crystal  theory  remark  refractive index (633 nm)
(ZnO)0.61(GeO2)0.24(WO3)0.09(SnO2)0.06 glass  ML-r2SCAN with HSE06's shift  a learned potential made the glass; this method failed a lab check  1.940
Ti49N51 glass (at.%, ρ = 2.151 g/cm³)  ML-r2SCAN with HSE06's shift  a learned potential made the glass; this method failed a lab check  2.470